compound, space group, system, theory, remark, (+1/0) level relative to the valence band maximum [eV]
PoO₂ (polonium dioxide), "Fm-3m, No. 225", Ti atom occupying a Po lattice site, ML-HSE, further charges may be stable, 0.47
La₄Si₂O₇S₃, "I4₁/amd, No. 141", S monovacancy, ML-HSE, further charges may be stable, 3.43
NiAlF₇, "P2₁, No. 4", S atom occupying a F lattice site, ML-r²SCAN+rVV10 with HSE06 band edges, further charges may be stable, 1.94
C₁₄H₁₀O₂N₄, "P-1, No. 2", Mo atom occupying a N lattice site, ML-HSE, further charges may be stable, 1.45
MgTiN₂, "R-3m, No. 166", Ti-on-Mg antisite defect, ML-r²SCAN with HSE06 band edges, further charges may be stable, 1.38
Cu2GaCrO4, P-3m1, Si on Ga's site, ML-r²SCAN with HSE06 band edges, further charges may be stable, 2.70
ZnV2O6, C2/m, interstitial Li, ML-DD-RSH-CAM, further charges may be stable, 2.72
Ca₂GeSnN₄, "I-4, No. 82", Ca-on-Ge antisite defect, ML-r²SCAN with HSE06 band edges, further charges may be stable, 0.93